Machine-learning estimates, not calculations

praseodymium hexaboride (111) [Pm-3m]/nickel ditelluride (0001) [P-3m1] / estimated r²SCAN+rVV10 / work of interfacial separation: 0.68 J m-2
lithium(110) in contact with 4H-structured silicon carbide (11−20) / estimated r²SCAN+rVV10 (remark: this method failed its lab check) / work of separation (WoS): 2.43 J m-2
copper disulfide (110) [Pa-3]/zinc oxide (11-20) [P63mc] / estimated r²SCAN+rVV10 (remark: this method failed a lab check: work of separation) / work of interfacial separation: 0.7 J m-2
ThNi2(10-11) [P6/mmm]/SrSn(001) [Cmcm] / estimated r²SCAN+rVV10 / work of interfacial separation: 1.46 J m-2